Machine-learning estimates, not calculations

NbAs2(20-1) [C2/m] with a Ta2AlC(0001) [P6_3/mmc] overlayer / estimated r²SCAN+rVV10 / W_sep: 4.18 J/m2
Li2Te(110) [Fm-3m] with a HoNiSb(110) [F-43m] overlayer / estimated r²SCAN+rVV10 / W_sep: 1.19 J/m2
BeTe(100) [F-43m] with a TaN(10-10) [P-6m2] overlayer / estimated r²SCAN+rVV10 (remark: this method failed a lab check: work of separation) / W_sep: 1.26 J/m2
P63/mmc RhTe(10-10) on Pm-3m BaSnO3(110) / estimated r²SCAN+rVV10 (remark: this method failed a lab check: work of separation) / W_sep: 0.76 J/m2
NbFeSb(110) [F-43m] with a SrCl2(111) [Fm-3m] overlayer / estimated r²SCAN+rVV10 / W_sep: 0.56 J/m2
KI(100) [Fm-3m] with a PrPt2(100) [Fd-3m] overlayer / estimated r²SCAN+rVV10 (remark: this method failed a lab check: work of separation) / W_sep: 0.59 J/m2
LiCoO2(10-14) [R-3m] with a Ca(111) [Fm-3m] overlayer / estimated r²SCAN+rVV10 (remark: this method failed a lab check: work of separation) / W_sep: 2.03 J/m2
P6/mmm SrAg5(0001) on P63/mmc Ru(0001) / estimated r²SCAN+rVV10 / W_sep: 2.88 J/m2
Ti2O(01-11) [P-3m1] with an Ir2Si(010) [Pnma] overlayer / estimated r²SCAN+rVV10 / W_sep: 4.49 J/m2
P63mc CuI(10-10) on Pm-3m SrZrO3(100) / estimated r²SCAN+rVV10 / W_sep: 0.62 J/m2
Pbam Y4C5(100) on Fd-3m ZrMo2(100) / estimated r²SCAN+rVV10 / W_sep: 2.42 J/m2
Mo(110) [Im-3m] with a SrHg(110) [Pm-3m] overlayer / estimated r²SCAN+rVV10 / W_sep: 2.3 J/m2